Learned estimates of DFT results for real and hypothetical materials (not first-principles results):

At the ML-r²SCAN level, monoclinic EuTeO₄ in P2/c, no. 13 (evaluated at temperature T = 300 K) shows a κ_lat without phonon-isotope scattering of 3.6 W m⁻¹ K⁻¹.

At the ML-r²SCAN level, ScB12 on AlP(001) shows an interfacial energy per unit area (γ_int) of 1.58 J/m².